formula	space group	method	remark	result
rhombohedral Pd12Mn6Ge	R-3, no. 148	ML-r2SCAN meta-GGA	-	bulk modulus K 151 GPa
triclinic Dy2Se5O13	P-1, no. 2	ML-r2SCAN+rVV10	-	shear elastic modulus 27.5 GPa
Mg7Zn5O12	P4/mmm	ML-r2SCAN meta-GGA	-	me* 0.32 m0
triclinic Cu5Mn2O10	P-1, no. 2	ML-r2SCAN+U	-	heat of formation -0.96 eV/atom
orthorhombic In2SnO5	Pbcn, no. 60	ML-r2SCAN meta-GGA	-	low-frequency dielectric constant 12.4
AgTaO3/BaZr0.5Sn0.5O3 on NdScO3(001)	-	an ML model of a dielectric-dependent hybrid + SOC	this method failed a lab check	barrier height for holes going from AgTaO3 to BaZr0.5Sn0.5O3 1.11 eV
tetragonal SrBaCa2Ni	P4/mmm, no. 123	ML-r2SCAN meta-GGA	-	heat of formation 0.04 eV/atom
trigonal PbPa2S6	P-31m, no. 162	ML-r2SCAN+rVV10	-	estimated energy gap 1.47 eV